Predictions of a model fitted to DFT for materials that may not exist (not first-principles results)

With ML-r2SCAN+rVV10, we obtain for Si15.5B11.4Al10O63.1 glass (remark: a learned potential made the glass) an E_form of -2.87 eV/atom.
With ML-r2SCAN+rVV10, we obtain for AsTeS glass (atomic ratio As:Te:S = 26:46:28) (remark: a learned potential made the glass) an E_form of 0.06 eV/atom.
With ML-DFT (r2SCAN), we obtain for amorphous W56B26Ta11Y7 (remark: a learned potential made the glass) an E_form of 0.11 eV/atom.
With ML-r2SCAN+rVV10, we obtain for GeTeSe glass (atomic ratio Ge:Te:Se = 30:52:18) (remark: a learned potential made the glass) an E_form of 0.00 eV/atom.
With ML-r2SCAN+rVV10, we obtain for amorphous Te73Al16Si11 oxynitride with 8% N (remark: a learned potential made the glass) an E_form of -1.51 eV/atom.
Calculations on TaTe5Se4 glass with ML-r2SCAN+rVV10 (remark: a learned potential made the glass) yield an E_form of -0.11 eV/atom.
Calculations on Ti28.4Ta4.2O67.4 glass with ML-r2SCAN+rVV10 (remark: a learned potential made the glass) yield an E_form of -3.25 eV/atom.
With ML-DFT (r2SCAN), we obtain for amorphous Ca57Ni26Si17 (remark: a learned potential made the glass) an E_form of -0.18 eV/atom.
Calculations on Mg–W–O–N glass (51.4 at.% Mg, 3.9 at.% W, 8 at.% O and 36.7 at.% N) with ML-r2SCAN+rVV10 (remark: a learned potential made the glass) yield an E_form of -1.15 eV/atom.
Calculations on amorphous Ni64Zn26Y10 oxide with ML-r2SCAN+rVV10 (remark: a learned potential made the glass) yield an E_form of -1.73 eV/atom.
With ML-r2SCAN+rVV10, we obtain for AsTeSe glass (atomic ratio As:Te:Se = 38:54:8) (remark: a learned potential made the glass) an E_form of 0.10 eV/atom.
With ML-r2SCAN+rVV10, we obtain for Al16.2Hf11.9Zr7.9O64 glass (remark: a learned potential made the glass) an E_form of -3.51 eV/atom.